These calculated values have been blurred a little, so none is exact.

Density functional theory with approximate HSE06 hybrid DFT puts the metastable transition level (+6/+5) below Ec for a pair made of W substituting for Hf and C substituting for O in monoclinic HfZrO4 (hafnium zirconate) (Pc, No. 7, alloy in an ordered configuration) (remark: the host may rearrange around C_O–W_Hf(+6); C_O–W_Hf(+6) may not be converged) at about 2.23 eV.
What does approximate r2SCAN meta-GGA give for the solute-vacancy binding energy (positive = attractive) of diffusion of Ni-site Pd via Ni vacancies in Ni (nickel)? 0.16 eV.
For a system consisting of Pd_{i} diffusion in rhombohedral lanthanum aluminum oxide (R-3c, No. 167, 2+ charge state), the approximate HSE06 hybrid DFT 3D migration barrier is about 3.46 eV.
Within approximate r2SCAN meta-GGA, the solute-vacancy binding energy (positive = attractive) for Ga migration by the vacancy mechanism in Rh (Fm-3m, fcc, on Rh's site, paired with a vacancy of Rh) comes to 0.0 eV.
The VBM of GaAs0.1875P0.8125 relative to GaAs that approximate HSE06 + SOC assigns to the GaP0.8125As0.1875/GaAs heterojunction, coherently strained to (001)-oriented GaAs is -0.03 eV.
The energy for N-site substitution in the second GaN atomic layer with respect to the main interfacial site obtained with approximate r2SCAN meta-GGA for O replacing N at the interface between Al0.25Ga0.75N and the GaN(0001) substrate (2.85×10¹⁴ atoms/cm²) is about 0.1 eV.
Checked the approximate r2SCAN meta-GGA complex binding energy (positive means attraction) for V_{In}′′′ + H_{i}^• → (V_{In}-H_{i})′′ for a pair made of H in an interstitial position and a missing In atom in monoclinic InGaZnO4 (indium gallium zinc oxide) (P2/m, No. 10, alloy in an ordered configuration) and got about 2.49 eV.
If approximate r2SCAN+rVV10 is used for 1L-α-In2Se3 (tetrahedral In down)/Ag (100), the resulting Wad (unrelaxed) is 0.15 J/m^2.
Estimated metastable triple acceptor level (-2/-3) above Ev for a pair made of Y substituting for Hf and W substituting for Hf in monoclinic HfZrO4 (hafnium zirconate) (Pc, No. 7, alloy in an ordered configuration) (approximate r2SCAN meta-GGA): about 3.88 eV.
Modelling a Σ7(123) grain boundary in Ir with substitutional S at the tight site with approximate r2SCAN (Ansatz, on a learned potential's structure, mesh ang: 32), one finds that the ΔE_seg per defect is about -0.09 eV.
